Crystal, Symmetry, Case, Functional, Remark, Result
ZrRu2 on SiGe(001), -, -, ML-r2SCAN with HSE06 band edges, this method failed a lab check, Schottky barrier Φn 0.55 eV
Pt2YLa2, "P4/mbm, tetragonal", -, ML-r²SCAN, -, formation energy -1.05 eV atom⁻¹
"Cu2GeS3(010)/Au(110) interface, fit 4", -, -, ML-r2SCAN+rVV10, this method failed a lab check, interfacial work of separation 1.27 J/m²
film of ZrB12 on GaN(0001), -, -, ML-r²SCAN, -, energy per unit interface area 0.38 J/m²
amorphous 71.8SrO–17.3Ta2O5–5.8Y2O3–5.1Al2O3 (mol%), -, -, ML-r2SCAN+rVV10, a learned potential made the glass, gravimetric density 5.55 g/cm3
amorphous 29.8B2O3–47.3SiO2–22.9Al2O3 (mol%), -, -, ML-r2SCAN+rVV10, a learned potential made the glass, Young's modulus 58 GPa
AlInZn2, "R-3m, rhombohedral", "paired In-on-Al and Al-on-In antisites, charge: 0", ML-r²SCAN, -, E_f (close antisite pair) 0.12 eV
β-Al0.75In0.5Ga0.75O3/β-In0.25Ga1.75O3 on β-Ga2O3(010), -, -, an ML model of a dielectric-dependent hybrid + SOC, this method failed a lab check, conduction-band edge of the second layer above that of the first layer -0.19 eV
LiLaC2N4, "P2_1/m, monoclinic", -, ML-r2SCAN+rVV10, -, effective hole mass 1.41 m₀
Co5Ge3, "Cmmm, orthorhombic", -, ML-r²SCAN, -, modulus of rigidity 73 GPa
a-Ge40Ga28Te32, -, -, ML-r2SCAN+rVV10, a learned potential made the glass, Young's modulus 52.7 GPa
Li4Ca3Mg3Co4F25, P-1, at 300 K, ML-r2SCAN+U, -, lattice contribution to thermal conductivity in the isotopically pure limit 2.82 W m⁻¹ K⁻¹
PtIr2Sn12Co, "P-1, triclinic", -, ML-r²SCAN, -, modulus of rigidity 41.7 GPa
Ga4Ag2Ca3, "C2/m, monoclinic", -, ML-r²SCAN, -, modulus of rigidity 31.2 GPa
Th2Cr2GdN6, "I4/mmm, tetragonal", (101)-oriented surface, ML-PBEsol, -, WF 3.54 eV
amorphous 70.8ZrO2–12.4La2O3–16.9GeO2 (mol%), -, -, ML-r²SCAN, a learned potential made the glass, zero-frequency dielectric constant 21.3